Estimated by a model fitted to DFT

P6₃/mmc TiSe(101̄0) on a R3̄m CdCl₂(0001) substrate / surrogate r2SCAN+rVV10 (remark: this method failed a lab check: work of separation) / work of separation 0.2 J/m^2
P6₃/m Nb₃Te₄(101̄0) on a R3̄ Pd₂₀Te₇(112̄0) substrate / surrogate r2SCAN+rVV10 / work of separation 1.42 J/m^2
Fd3̄m LaPt₂(100) on a P6₃/mmc Mg(0001) substrate / surrogate r2SCAN+rVV10 / work of separation 2.27 J/m^2
I4/mcm Hf₂Si(001) on a P3̄m1 SnSe₂(0001) substrate / surrogate r2SCAN+rVV10 (remark: this method failed a lab check: work of separation) / work of separation 3.81 J/m^2
Pnma Ni₃B(010) on a Fm3̄m Co(100) substrate / surrogate r2SCAN+rVV10 / work of separation 4.94 J/m^2
P6₃/mmc K₃As(0001) on a Pm3̄m BaZrO₃(100) substrate / surrogate r2SCAN+rVV10 / work of separation 0.86 J/m^2
P3̄m1 TiSe₂(0001) on an I4/mmm Cs₂HgO₂(110) substrate / surrogate r2SCAN+rVV10 (remark: this method failed a lab check: work of separation) / work of separation 0.34 J/m^2
P2₁/m HfS₃(001) on a Pnma GeS(001) substrate / surrogate r2SCAN+rVV10 / work of separation 0.24 J/m^2
Cm B4C(010) on Fd-3m Si(110) / surrogate r2SCAN+rVV10 / work of separation 3.46 J/m^2
Pm3̄m TiRe(111) on a C2/m AlNbO₄(110) substrate / surrogate r2SCAN+rVV10 (remark: this method failed a lab check: work of separation) / work of separation 2.34 J/m^2
Fd3̄m MgCu₂(111) on a P6₃mc KSnAs(101̄0) substrate / surrogate r2SCAN+rVV10 (remark: this method failed a lab check: work of separation) / work of separation 1.34 J/m^2
Pb(001) on tetragonal zirconia-structured HfO₂(001) / surrogate r2SCAN+rVV10 (remark: this method failed a lab check: a work of adhesion's change between two substrates) / work of separation 0.46 J/m^2
P6₃/mcm Zr₅Si₃(0001) on a P3̄m1 Ti₂O(0001) substrate / surrogate r2SCAN+rVV10 / work of separation 4.13 J/m^2
Pm3̄m RuAl(100) on a P2₁/m HfSe₃(101̄) substrate / surrogate r2SCAN+rVV10 (remark: this method failed a lab check: work of separation) / work of separation 3.28 J/m^2
Fe(110) on corundum-structured Al₂O₃(0001) / surrogate r2SCAN+rVV10 (remark: this method failed a lab check: a work of adhesion's change between two substrates) / work of separation 1.65 J/m^2
F4̄3m CdSe(100) on a F4̄3m TiPtSn(100) substrate / surrogate r2SCAN+rVV10 / work of separation 1.76 J/m^2